ML-HSE06 with spin–orbit coupling gives In0.1875Al0.8125P/Zn0.375Cd0.625S on a (001) GaAs substrate (remark: this method failed a lab check) a valence-band edge of In0.1875Al0.8125P above that of Zn0.375Cd0.625S of 0.74 eV.